Estimated by a model fitted to DFT

Q: What does surrogate r2SCAN+rVV10 give for orthorhombic PtGe$_2$(110) on cubic CoSi$_2$(110)?
A: The separation work is 2.04 J/m².

Q: What does surrogate r2SCAN+rVV10 give for cubic NaCl(100) on cubic LiI(100)?
A: The separation work is 0.22 J/m².

Q: What does surrogate r2SCAN+rVV10 give for orthorhombic InI(001) on trigonal HfS$_2$(0001)?
A: The separation work is 0.27 J/m².

Q: What does surrogate r2SCAN+rVV10 give for Ir(001) on KCl(001) (rock salt structure) (remark: this method failed a lab check: a work of adhesion's change between two substrates)?
A: The ideal work of separation (W$_{sep}$) is 0.51 J/m².

Task: estimate the surrogate r2SCAN+rVV10 result for tetragonal Ti$_5$Se$_4$(100) on fluorite ThO$_2$(110) (remark: this method failed a lab check: work of separation).
Answer: separation work 0.69 J/m²

Q: What does surrogate r2SCAN+rVV10 give for orthorhombic Cu$_3$Ge(001) on monoclinic Sr$_2$Ru$_3$O$_{10}$(100)?
A: The separation work is 1.34 J/m².

Q: What does surrogate r2SCAN+rVV10 give for P63/mmc MnTe(0001) on P4/nmm LaOF(101)?
A: The separation work is 0.51 J/m².

Task: estimate the surrogate r2SCAN+rVV10 result for L21 Co$_2$FeAl(100) on cubic SrPd$_2$(100).
Answer: separation work 3.09 J/m²

Q: What does surrogate r2SCAN+rVV10 give for rhombohedral CdCN$_2$(01$\bar{1}$2) on β-PbF$_2$(111)?
A: The separation work is 0.65 J/m².

Q: What does surrogate r2SCAN+rVV10 give for trigonal Nd$_2$O$_2$S(0001) on orthorhombic Ca$_2$SnO$_4$(010)?
A: The separation work is 1.38 J/m².

Task: estimate the surrogate r2SCAN+rVV10 result for L12 NbRh$_3$(100) on tetragonal Ni$_3$P(100).
Answer: separation work 4.34 J/m²

Q: What does surrogate r2SCAN+rVV10 give for hexagonal Nb$_4$AlC$_3$(0001) on hexagonal NbSi$_2$(0001)?
A: The separation work is 4.68 J/m².

Q: What does surrogate r2SCAN+rVV10 give for Im-3m Ir3Ge7(110) on P213 PdGa(110)?
A: The separation work is 2.53 J/m².

Task: estimate the surrogate r2SCAN+rVV10 result for C15 YRh$_2$(111) on γ′-Cu$_3$Al(100).
Answer: separation work 3.18 J/m²

Task: estimate the surrogate r2SCAN+rVV10 result for cubic YB$_6$(111) on rhombohedral MgPdF$_6$(0001) (remark: this method failed a lab check: work of separation).
Answer: separation work 3.8 J/m²

Q: What does surrogate r2SCAN+rVV10 give for tetragonal AlGaAs$_2$(100) [zincblende (110)] on cubic CsCl(110)?
A: The separation work is 0.4 J/m².